Surrogate-model predictions

At the ML-predicted HSE06 level, Ga_Zr–Va_Zr in m-ZrO2 shows an E_bind (Ga_Zr^{0} + Va_Zr^{0} ⇌ (Ga_Zr–Va_Zr)^{0}, positive means attraction) of 1.01 eV.
At the surrogate HSE06 level, In on Si's site next to Ti on Si's site in beta-Si3N4 [P63/m] shows an E_bind (Fermi energy at the valence band edge, positive means attraction) of 0.16 eV.
According to ML-estimated HSE06, Li on Ge's site next to interstitial F in rutile GeO2 [P42/mnm] (remark: shallow levels aren't counted) has a (2−/3−) level relative to the valence band maximum of 2.29 eV.
According to ML-HSE06, Fe on Zn's site next to interstitial H in zinc-blende ZnSe [F-43m] (remark: shallow levels aren't counted) has a (+/−) level relative to the valence band maximum of 1.74 eV.
According to surrogate HSE06, Si_Y–Ta_Y in C-type Y2O3 (remark: shallow levels aren't counted) has a (2−/3−) level relative to the valence band maximum of 5.6 eV.
According to ML-predicted HSE06, As on Hf's site next to a vacancy of O in monoclinic HfO2 [P21/c] has an E_bind (As_Hf^{-} + Va_O^{2+} ⇌ (As_Hf–Va_O)^{+}, positive means attraction) of 1.74 eV.
At the estimated HSE06 level, H_i–Mn_i in diamond cubic Si [Fd-3m] shows an E_bind (neutral defects, positive means attraction) of 2.22 eV.
At the surrogate HSE06 level, Ga_Al–Mn_i in wurtzite AlN (remark: shallow levels aren't counted) shows a (4+/3+) level relative to the valence band maximum of 0.06 eV.
At the ML-predicted HSE06 level, B on Mg's site next to interstitial Cr in MgO [Fm-3m] shows an E_bind (neutral defects, positive means attraction) of 2.47 eV.
At the ML-estimated HSE06 level, S_O–Sr_La in rhombohedral AlLaO3 shows an E_bind (S_O^{0} + Sr_La^{-} ⇌ (S_O–Sr_La)^{-}, positive means attraction) of 0.07 eV.
According to estimated HSE06, Pd on Si's site next to Se on Si's site in 4H-SiC [P63mc] has an E_bind (Pd_Si^{2-} + Se_Si^{0} ⇌ (Pd_Si–Se_Si)^{2-}, positive means attraction) of 0.49 eV.
At the estimated HSE06 level, Cu_Ge–Va_Ge in diamond-cubic Ge (remark: shallow levels aren't counted) shows a (−/2−) level relative to the valence band maximum of 0.4 eV.
According to surrogate r²SCAN, He_i migration in bixbyite In2O3 (charge state +2) has a migration barrier of 1.16 eV.
At the ML-HSE06 level, N_O–Te_O in tetragonal TiSrO3 [I4/mcm] shows an E_bind (neutral defects, positive means attraction) of 0.29 eV.
According to ML-r²SCAN, F migration by the vacancy mechanism in TiO2 [I41/amd] (anatase, on O's site, paired with a vacancy of O, charge +1) has a migration barrier of 2.29 eV.
At the surrogate HSE06 level, F_O–Co_i in A-La2O3 (remark: shallow levels aren't counted) shows a (2+/+) level relative to the valence band maximum of 3.95 eV.
At the surrogate HSE06 level, Sr on Al's site next to Ti on Al's site in α-Al2O3 [R-3c] shows an E_bind (Fermi energy at the conduction band edge, positive means attraction) of -0.31 eV.
At the estimated HSE06 level, Nb_Ga–Li_i in zinc-blende GaAs (remark: shallow levels aren't counted) shows a (2+/+) level relative to the valence band maximum of 0.32 eV.
According to ML-HSE06, Ca_Sn–Te_O in rutile SnO2 [P4_2/mnm] has an E_bind (Ca_Sn^{-} + Te_O^{0} ⇌ (Ca_Sn–Te_O)^{-}, positive means attraction) of 1.65 eV.
According to ML-estimated HSE06, Te_N–H_i in wurtzite GaN has an E_bind (Te_N^{+} + H_i^{+} ⇌ (Te_N–H_i)^{2+}, positive means attraction) of -0.33 eV.
At the estimated r²SCAN level, Ta_i migration in zinc-blende BAs (charge state +4) shows a migration barrier of 2.44 eV.
At the surrogate r²SCAN level, Re_i migration in hexagonal BN (charge state +3) shows a migration barrier of 0.75 eV.
At the ML-estimated HSE06 level, Mn_i migration in ordered crystalline ZnGaInO4 (charge state 0) shows a migration barrier of 0.41 eV.
According to surrogate HSE06, I on C's site next to Zn on C's site in C [Fd-3m] has an E_bind (I_C^{2+} + Zn_C^{-} ⇌ (I_C–Zn_C)^{+}, positive means attraction) of 5.28 eV.
At the surrogate HSE06 level, Mo_i migration in wurtzite BeO (charge state +3) shows a migration barrier of 2.42 eV.
According to ML-HSE06, P_O–Va_Zn in wurtzite ZnO has an E_bind (P_O^{3+} + Va_Zn^{0} ⇌ (P_O–Va_Zn)^{3+}, positive means attraction) of 6 eV.
According to ML-estimated HSE06, B on Hf's site next to interstitial H in HfZrO4 [Pc] (an ordered alloy) has an E_bind (B_Hf^{-} + H_i^{-} ⇌ (B_Hf–H_i)^{2-}, positive means attraction) of 0.94 eV.
According to ML-estimated HSE06, Li_Ga–Mn_Ga in beta-Ga2O3 [C2/m] has an E_bind (Fermi level at the host's own trapped hole's level, positive means attraction) of -0.03 eV.
At the ML-HSE06 level, Cu_Ca–Na_Ca in calcium fluoride (CaF2) [Fm-3m] shows an E_bind (Fermi energy at mid-gap, positive means attraction) of -0.16 eV.
At the surrogate HSE06 level, Mn_Ga–Ti_Ga in zinc-blende GaP [F-43m] shows an E_bind (neutral defects, positive means attraction) of 0.91 eV.
At the ML-HSE06 level, C on S's site next to interstitial Be in 2H-MoS2 [P63/mmc] shows an E_bind (neutral defects, positive means attraction) of 3.75 eV.
According to surrogate HSE06, I_O–Cu_i in C-type Sc2O3 has an E_bind (I_O^{+} + Cu_i^{2+} ⇌ (I_O–Cu_i)^{3+}, positive means attraction) of -0.18 eV.